## Sc6Zn12In3Ag10 in P4/mbm
ML-r2SCAN results
solar absorptivity of the opaque material: 34 %

## Ca3PtIn3Sn2 in P-62m
ML-r2SCAN results
solar absorptivity of the opaque material: 44 %

## Y4AgIn3 in P4/mmm
ML-r2SCAN results
solar absorptivity of the opaque material: 43 %

## LaRh2AlSn in P4/nmm
ML-r2SCAN results
solar absorptivity of the opaque material: 42 %

## Pd3NbB4 in Pm
ML-r2SCAN results
solar absorptivity of the opaque material: 45 %

## PdAsS in P213
ML-r2SCAN results
solar absorptivity of the opaque material: 50 %

## Ni20GaB14 in Fmm2
ML-r2SCAN results
solar absorptivity of the opaque material: 43 %

## LaYCuRu2 in I-4
ML-r2SCAN results
solar absorptivity of the opaque material: 41 %

## Y6TaN2O3 in C2/m
ML-r2SCAN results
solar absorptivity of the opaque material: 52 %

## Zr2Al in P63/mmc
ML-r2SCAN results
solar absorptivity of the opaque material: 46 %

## Mg2In6As in C2/m
ML-r2SCAN results
solar absorptivity of the opaque material: 19 %

## Mn2RuSn in F-43m
ML-r2SCAN results
solar absorptivity of the opaque material: 48 %

## Ir3PtSi4 in Pm
ML-r2SCAN results
solar absorptivity of the opaque material: 57 %

## TaMoRh6 in P-6m2
ML-r2SCAN results
solar absorptivity of the opaque material: 36 %

## HoIrGa in P-62m
ML-r2SCAN results
solar absorptivity of the opaque material: 40 %

## BaFe2GaGe in P4/nmm
ML-r2SCAN results
solar absorptivity of the opaque material: 47 %

## Ni2GaAs3 in P4/mmm
ML-r2SCAN results
solar absorptivity of the opaque material: 34 %

## HfTa3Ga2 in P-6m2
ML-r2SCAN results
solar absorptivity of the opaque material: 43 %

## MnLi15 in Pm-3m
ML-r2SCAN results
solar absorptivity of the opaque material: 15 %

## EuRu2Ge2 in I4/mmm
ML-r2SCAN results
solar absorptivity of the opaque material: 51 %

## La3Ti4 in I-43d
ML-r²SCAN+rVV10 results
solar absorptivity of the opaque material: 34 %

## HfCTe in Pmmn
ML-r²SCAN+rVV10 results
solar absorptivity of the opaque material: 56 %

## Pd7Fe in Fm-3m
ML-r2SCAN results
solar absorptivity of the opaque material: 26 %

## SrGa2Si2 in P4/nmm
ML-r2SCAN results
solar absorptivity of the opaque material: 39 %

## Mg3NiAu4 in P4/mmm
ML-r2SCAN results
solar absorptivity of the opaque material: 22 %

## Sr2NbCuNa in P4/mmm
ML-r2SCAN results
solar absorptivity of the opaque material: 41 %

## V4CoOs5 in I-4m2
ML-r2SCAN results
solar absorptivity of the opaque material: 35 %

## Y6Sb2As3Te in C2/m
ML-r²SCAN+rVV10 results
solar absorptivity of the opaque material: 64 %

## Ti6Rh5Cu in Cmmm
ML-r2SCAN results
solar absorptivity of the opaque material: 41 %

## Ho2MgAg3Zn4 in P-4m2
ML-r2SCAN results
solar absorptivity of the opaque material: 28 %

## O2PdPt3Au2 in P4/mmm
ML-r2SCAN results
solar absorptivity of the opaque material: 42 %

## BaY2CuO in P4/mmm
ML-r2SCAN results
solar absorptivity of the opaque material: 50 %